Surrogate-model predictions

ML-r2SCAN+rVV10 predicts that I4/m Nb4N5(001) on F-43m BAs(100) (remark: this method failed a lab check: work of separation) has a work of separation of 2.4 J/m². ML-r2SCAN+rVV10 gives Pt$_3$Te$_4$(0001) on a HoHg(111) substrate a work of separation of 2.04 J/m². ML-r2SCAN+rVV10 gives WP$_2$(021) on a BaGeF$_6$(01$\bar{1}$2) substrate (remark: this method failed a lab check: work of separation) a work of separation of 0.45 J/m². ML-r2SCAN+rVV10 predicts that SrRuO$_3$(010) on a PbSb$_2$O$_6$(10$\bar{1}$2) substrate (remark: this method failed a lab check: work of separation) has a work of separation of 1.79 J/m². ML-r2SCAN+rVV10 predicts that Ti$_2$O(0001) on a BaZnF$_4$(110) substrate (remark: this method failed a lab check: work of separation) has a work of separation of 2.35 J/m². ML-r2SCAN+rVV10 predicts that R-3m HgIn(01-12) on R-3c MgCO3(10-14) (remark: this method failed a lab check: work of separation) has a work of separation of 0.38 J/m². ML-r2SCAN+rVV10 predicts that Cu(100) on a Hf$_2$N$_2$S(0001) substrate (remark: this method failed a lab check: work of separation) has a work of separation of 1.79 J/m². ML-r2SCAN+rVV10 gives NaHoS$_2$(0001) on a tetragonal PbTiO$_3$(100) substrate a work of separation of 0.84 J/m². ML-r2SCAN+rVV10 gives PtSi(101) on a Li$_2$CeP$_2$(0001) substrate (remark: this method failed a lab check: work of separation) a work of separation of 1.22 J/m². ML-r2SCAN+rVV10 predicts that Li$_2$Se(111) on an AgAlTe$_2$(110) substrate has a work of separation of 0.24 J/m². ML-r2SCAN+rVV10 gives YGe$_3$(010) on a Co$_2$B(101) substrate a work of separation of 3.58 J/m². ML-r2SCAN+rVV10 gives WP$_2$(010) on a rhombohedral Ga$_2$O$_3$(10$\bar{1}$1) substrate (remark: this method failed a lab check: work of separation) a work of separation of 1.45 J/m². ML-r2SCAN+rVV10 predicts that Pd(111) on B-ended ScB2(11−21) (aluminium diboride structure) (remark: this method has passed no lab check, and failed one on pairs that react) has a work of separation of 4.6 J/m². ML-r2SCAN+rVV10 predicts that Fm-3m Al(100) on Fm-3m RbI(110) (remark: this method failed a lab check: work of separation) has a work of separation of 0.26 J/m². ML-r2SCAN+rVV10 gives Ti$_5$Te$_4$(100) on a Ta(100) substrate a work of separation of 1.94 J/m². ML-r2SCAN+rVV10 gives LiPd(0001) on a Ti$_5$Si$_3$(0001) substrate a work of separation of 3.8 J/m². ML-r2SCAN+rVV10 gives Pbcn Mo2C(010) on P42/mcm AgTaF6(001) (remark: this method failed a lab check: work of separation) a work of separation of 1.61 J/m². ML-r2SCAN+rVV10 predicts that Mo(111) on a Li$_3$Sb(111) substrate (remark: this method failed a lab check: work of separation) has a work of separation of 1.98 J/m². ML-r2SCAN+rVV10 predicts that WO$_3$(001) on a rhombohedral LaAlO$_3$(01$\bar{1}$2) substrate has a work of separation of 2.33 J/m². ML-r2SCAN+rVV10 predicts that Mo$_5$Si$_3$(110) on a NiSi(001) substrate has a work of separation of 3.68 J/m². ML-r2SCAN+rVV10 gives hexagonal NbN(10$\bar{1}$0) on a PrBr$_3$(10$\bar{1}$1) substrate (remark: this method failed a lab check: work of separation) a work of separation of 0.28 J/m². ML-r2SCAN+rVV10 gives Fm-3m CdO(100) on I4/mmm Sr2ZnN2(110) a work of separation of 1.35 J/m². ML-r2SCAN+rVV10 gives RhSi(110) (FeSi structure) with a W(110) overlayer (remark: this method has passed no lab check, and failed one on pairs that react) a work of separation of 4.04 J/m². ML-r2SCAN+rVV10 predicts that AlAsO$_4$(01$\bar{1}$2) on a NaHF$_2$(01$\bar{1}$2) substrate has a work of separation of 0.79 J/m². ML-r2SCAN+rVV10 gives AuSn(10$\bar{1}$1) on a PdSi(101) substrate a work of separation of 1.88 J/m². ML-r2SCAN+rVV10 gives HfMo$_2$(110) on a TmAu(100) substrate a work of separation of 3.68 J/m². ML-r2SCAN+rVV10 predicts that YB$_6$(111) on a NdS(100) substrate has a work of separation of 1.24 J/m². ML-r2SCAN+rVV10 gives SrHfO$_3$(001) (orthorhombic perovskite structure) with a Ru(0001) overlayer (remark: this method failed a lab check: a work of adhesion's change between two substrates) a work of separation of 1.61 J/m². ML-r2SCAN+rVV10 gives LiYF$_4$(112) (scheelite structure) with a Pd(001) overlayer (remark: this method failed a lab check: a work of adhesion's change between two substrates) a work of separation of 0.54 J/m². ML-r2SCAN+rVV10 predicts that ZnSe(110) on a KBr(110) substrate has a work of separation of 0.26 J/m². ML-r2SCAN+rVV10 gives ZnTe(110) on a FeSe$_2$(101) substrate a work of separation of 0.27 J/m². ML-r2SCAN+rVV10 predicts that ZnGa$_2$Te$_4$(100) on a BaSnO$_3$(100) substrate has a work of separation of 0.41 J/m².